These calculated values have been blurred a little, so none is exact.

For the CBO (SnS₂ − MoTe₂) for monolayer SnS₂ stacked on monolayer MoTe₂ (remark: unreliable, as it has next to no gap), the approximate r²SCAN+rVV10 with HSE06 band edges value is -1.12 eV.
The approximate r²SCAN+rVV10 with HSE06 band edges number for the CBO (Mo₀.₅W₀.₅S₂ − PtTe₂) of monolayer Mo₀.₅W₀.₅S₂ stacked on monolayer PtTe₂ is -0.1 eV.
Applied to monolayer MoS₂ stacked on monolayer PbI₂, approximate r²SCAN+rVV10 with HSE06 band edges gives the CBO (MoS₂ − PbI₂) as 0.3 eV.
Our approximate r²SCAN+rVV10 with HSE06 band edges estimate of the CBO (Sb₂Te₃ − BiOI) for Sb2Te3 on BiOI is about 0.2 eV.
For monolayer PtSeS stacked on monolayer ZrNI, the CBO (PtSeS − ZrNI) at the approximate r²SCAN+rVV10 with HSE06 band edges level of theory is -0.21 eV.
